{"compound": "Ag₅BiS₄ (silver bismuth sulfide)", "space_group": "Immm", "method": "ML-HSEsol", "optical permittivity ε_opt": 10.1}
{"compound": "Cu (111) (Fm3̄m)/TiSi₂ (001) (Fddd), fit 2", "method": "ML-r²SCAN+rVV10", "remark": "this method failed a lab check", "W_sep [J m-2]": 3.25}
{"compound": "C₁₇H₁₅ClO", "space_group": "P1̄", "method": "ML-r²SCAN+rVV10", "hole mass [m_0]": 9.4}
{"compound": "amorphous SiO2/HfO2 with an oxide layer of 75% Pr and 25% Mo", "method": "ML-DFT-r2SCAN", "remark": "a learned potential made the glass; this method failed a lab check; the HfO2 is largely crystalline", "threshold voltage shift [V]": -0.475}
{"compound": "SrZrWO₆ (strontium zirconium tungsten oxide)", "space_group": "P3̄1c", "system": "vacancy-mediated O self-diffusion, ion charge: -2, path: the easiest", "method": "ML-HSE06 on a learned potential's paths", "migration energy barrier [eV]": 1.13}
{"compound": "CuSe₂ (010) (Pnnm)/ScNbO₄ (110) (P2/c), fit 2", "method": "ML-r²SCAN+rVV10", "remark": "this method failed a lab check", "W_sep [J m-2]": 0.41}
{"compound": "MgS (100) (Fm3̄m)/Cu₂ZnGeTe₄ (001) (I4̄)", "method": "ML-r²SCAN+rVV10 with HSE06 band edges", "valence band offset Ev(MgS) − Ev(Cu₂ZnGeTe₄) [eV]": -1.68}
{"compound": "Y-Sc-In compound Y₂ScIn₂", "space_group": "P4/mbm", "method": "ML-DFT-r2SCAN", "bulk resistivity at room temperature [μΩ-cm]": 78}
{"compound": "Ti-Al compound Ti₇Al₆", "space_group": "R3̄m", "system": "(022̄1) surface plane", "method": "ML-DFT-r2SCAN", "surface energy per unit area [J m-2]": 1.90}
{"compound": "InGaP₂ (001) with a Be₄B overlayer", "method": "ML-DFT-r2SCAN", "interfacial energy [J m-2]": 1.07}
{"compound": "Ga₂O₃ (100) (C2/m)/Ge (110) (Fd3̄m)", "method": "ML-r²SCAN+rVV10 with HSE06 band edges", "valence band offset Ev(Ga₂O₃) − Ev(Ge) [eV]": -3.46}
{"compound": "Cd₂Ge₂As₃P", "space_group": "C2", "system": "H at an interstitial site", "method": "ML-DFT-HSE06", "remark": "further charges may be stable", "donor level (+/0) above Ev [eV]": 0.78}